Estimated by a model fitted to DFT

Im-3m Nb(100) covered by Im-3m Li(110); ML-estimated r2SCAN+rVV10; work of separation W_sep: 1.73 J m⁻²
Im-3 IrAs3(100) covered by Cmce Ba2PdF6(100); ML-estimated r2SCAN+rVV10; work of separation W_sep: 0.49 J m⁻²
P-62m TaN(10-10) on Fm-3m NiO(100); ML-estimated r2SCAN+rVV10 (remark: this method failed a lab check: work of separation); work of separation W_sep: 1.75 J m⁻²
Pnma SrHfO3(010) covered by F-43m AlAs(110); ML-estimated r2SCAN+rVV10; work of separation W_sep: 1.4 J m⁻²
Fm-3m NaBr(100) covered by Fd-3m CoAl2O4(100); ML-estimated r2SCAN+rVV10; work of separation W_sep: 0.86 J m⁻²
P42/mnm MoO2(100) on Pn-3m SiC2N4(111); ML-estimated r2SCAN+rVV10 (remark: this method failed a lab check: work of separation); work of separation W_sep: 1.21 J m⁻²
Ir(001) on MoO3(100) (molybdite structure); ML-estimated r2SCAN+rVV10 (remark: this method failed a lab check: a work of adhesion's change between two substrates); work of separation W_sep: 1.18 J m⁻²
Al3Sc(111) on PdCoO2(01−12) (delafossite structure); ML-estimated r2SCAN+rVV10 (remark: this method has passed no lab check, and failed one on pairs that react); work of separation W_sep: 2.98 J m⁻²
Fm-3m KF(100) covered by Cmc2_1 Ge2ON2(110); ML-estimated r2SCAN+rVV10; work of separation W_sep: 1.06 J m⁻²
Pm-3m BaZrO3(100) covered by Pnma Pd3B(110); ML-estimated r2SCAN+rVV10 (remark: this method failed a lab check: work of separation); work of separation W_sep: 1.29 J m⁻²
Pm-3m NbIr3(111) covered by Fd-3m ZrW2(111); ML-estimated r2SCAN+rVV10; work of separation W_sep: 5.97 J m⁻²
Ti(0001) on B-ended AlB2(0001) (aluminium diboride structure); ML-estimated r2SCAN+rVV10 (remark: this method has passed no lab check, and failed one on pairs that react); work of separation W_sep: 6.42 J m⁻²
P6_3/mmc Dy(10-11) covered by P6_3/mmc NiSb(10-11); ML-estimated r2SCAN+rVV10; work of separation W_sep: 3.15 J m⁻²
Pnma NdBO3(100) covered by P-6m2 WC(11-20); ML-estimated r2SCAN+rVV10 (remark: this method failed a lab check: work of separation); work of separation W_sep: 1.91 J m⁻²
Fm-3m YH2(111) on Fm-3m NaF(100); ML-estimated r2SCAN+rVV10 (remark: this method failed a lab check: work of separation); work of separation W_sep: 0.42 J m⁻²
Fm-3m Cu(100) covered by I4/mcm Zr2Ni(101); ML-estimated r2SCAN+rVV10; work of separation W_sep: 3.46 J m⁻²
Ce(001)/TiSi2(001) (C54 type) interface; ML-estimated r2SCAN+rVV10 (remark: this method has passed no lab check, and failed one on pairs that react); work of separation W_sep: 2.59 J m⁻²
Pm-3m TiTc(100) covered by I4/mmm ZrAl3(101); ML-estimated r2SCAN+rVV10; work of separation W_sep: 4.65 J m⁻²
Pnma Ca3SiO(100) covered by Cmcm Sr2Ta2O7(010); ML-estimated r2SCAN+rVV10; work of separation W_sep: 1.25 J m⁻²
R-3c LaAlO3(11-20) covered by Pnma GdScO3(100); ML-estimated r2SCAN+rVV10; work of separation W_sep: 3.48 J m⁻²
I4/mmm In(101) covered by Pm-3m VTc(100); ML-estimated r2SCAN+rVV10; work of separation W_sep: 3.19 J m⁻²
I-42d CuInTe2(110) covered by I4/mmm TiAl3(001); ML-estimated r2SCAN+rVV10 (remark: this method failed a lab check: work of separation); work of separation W_sep: 1.66 J m⁻²
Pnma SrCaSn(001) covered by Fm-3m Na2Te(111); ML-estimated r2SCAN+rVV10; work of separation W_sep: 0.73 J m⁻²
F-43m BP(110) covered by Fm-3m Na2S(111); ML-estimated r2SCAN+rVV10; work of separation W_sep: 0.38 J m⁻²
Pm-3m MgPd(110) covered by Pbcn Mo2C(111); ML-estimated r2SCAN+rVV10; work of separation W_sep: 2.9 J m⁻²
La(001) on PdSi(011) (MnP structure); ML-estimated r2SCAN+rVV10 (remark: this method has passed no lab check, and failed one on pairs that react); work of separation W_sep: 3.01 J m⁻²
Fm-3m Ag(100) covered by I4_1/amd MoB(001); ML-estimated r2SCAN+rVV10; work of separation W_sep: 2.49 J m⁻²
P6_3/mcm Sc5Ge3(10-10) covered by Pm-3n V3Ge(110); ML-estimated r2SCAN+rVV10; work of separation W_sep: 3.57 J m⁻²
I4_1/a BaWO4(001) covered by Fm-3m KH(100); ML-estimated r2SCAN+rVV10; work of separation W_sep: 0.44 J m⁻²
P4_2/mnm Ti2N(210) covered by Im-3m Mo(110); ML-estimated r2SCAN+rVV10; work of separation W_sep: 4.38 J m⁻²
P6_3/mmc Nb2AlC(0001) covered by Fm-3m Cu(100); ML-estimated r2SCAN+rVV10; work of separation W_sep: 4.22 J m⁻²
Fm-3m DyH2(111) covered by R-3m Ti8C5(01-12); ML-estimated r2SCAN+rVV10; work of separation W_sep: 2.09 J m⁻²